Provenance: each value below was estimated by a machine-learned model emulating the named method, and none was calculated or measured. Some random noise has been added.

For a film of Pt(111) on B-terminated ReB2(0001) with O at an areal density of 3.9 nm^-2 at the interface (remark: this method has passed no lab check, and failed one on pairs that react), the work of separation (relaxed, with the impurity staying on whichever surface gives the lower energy) expected from estimated r2SCAN+rVV10 is 1.7 J/m2.
For the Ta(110)/tetragonal zirconia-type ZrO2(101) interface after the addition of an amount of C equivalent to 3/4 ML (remark: this method failed a lab check: a work of adhesion's change between two substrates), the estimated r2SCAN+rVV10 relaxed interfacial work of separation is about 0.4 J/m2.
Estimated r2SCAN+rVV10 impurity-modified work of separation for Ag(001) on MoB2(10-14) with 8.6 atoms of B per square nanometre between them (remark: this method has passed no lab check, and failed one on pairs that react): 2.02 J/m2.
Entry for the Ir(111)/ReB2(10-10) interface after the addition of H impurities at 9.3e14 cm⁻² (remark: not checked against measurements): estimated r2SCAN interfacial work of separation (both surfaces relaxed, impurity retained by the one that binds it more strongly) = 1.9 J/m2.
Estimated r2SCAN puts the separation energy per unit area (after relaxation, impurity kept on the side that minimizes the energy) for an overlayer of Pt(111) on La2O3(0001) with 4.3 H atoms per square nanometre at the buried interface (remark: not checked against measurements) at 0.74 J/m2.
The entry for Sb(0001)/LaPO4(010) with Cl impurities at 1.2e15 cm⁻² between film and substrate (remark: not checked against measurements) records the estimated r2SCAN film-substrate work of separation (including relaxation, with the impurity remaining on the surface where it is more stable) as 0.06 J/m2.
